compound  space group  functional  remark  result
monolayer HfSe2 on Ta2Se  -  ML-r2SCAN+rVV10 with HSE06 band edges  this method failed a lab check  n-type Schottky barrier 0.18 eV
(211)-oriented cubic Na4Pt7Al6 surface  Im-3m  ML-DFT (r2SCAN)  -  CO adsorption energy (r2SCAN) -1.54 eV